Estimates, from a fitted model

Columns: ML-estimated melting point [kelvins]; ML-estimated volume modulus [GPa]; ML-estimated highest Γ-point phonon frequency [cm⁻¹]; ML-estimated Debye temperature [kelvins]
AlP2 is 1422 80 481 530
Rb3Mn3GaHCl11 is 697 21 622 200
BiSF is 936 47 348 200
Co4DyNbO14Sn2 is 1725 210 774 530
RbSe is 883 16 221 150
K2FeSnSe4 is 986 22 262 170
PrO13 is 446 18 1467 240
OPd2 is 1404 170 505 250
In11Ir2 is 824 72 189 190
Zr3Cu4 is 1225 120 242 310
BaScZnI7 is 786 14 233 120
CaPbO3 is 1709 130 591 380
FeOs is 2272 300 238 450
Rb0.92Cs0.08CaF3 (Pm-3m) is 1373 50 372 360
CuSb2S3I is 748 27 346 190
ScPd13 is 1740 180 224 280
Y2Co is 1058 50 183 200
Si3AgSbO9 is 1364 100 1144 470
Rb3Sr2NbF12 is 1025 34 518 270
TmBi5 is 765 45 124 120
AuB is 1212 160 842 250
N57Sn13 is 648 39 1764 340
CuS2O5 is 547 19 1170 260
TeBi2Rh3S is 1216 90 322 190
Sr3HgP8O24 is 1173 65 1248 390
Zr3Bi2 is 1844 90 221 200
CsBr2 is 615 9 198 100
GaSeBr6.3Cl0.7 is 405 9 338 120
RhAu2 (I4/mmm) is 1496 190 177 220
Er26Fe8Tl9 (P4/mbm) is 1239 66 187 200
Y2Mo3O9 is 1865 160 793 510
Rb9Nd3HgBr20 is 873 14 194 120